# Learned estimates of DFT results for materials that may not exist

At the ML-r2SCAN with HSE06 band edges level, Ni on Nb's site in KGeNbO5 [Pnma] (remark: further charges may be stable) shows a transition level ε(0/−) measured from the VBM of 1.92 eV.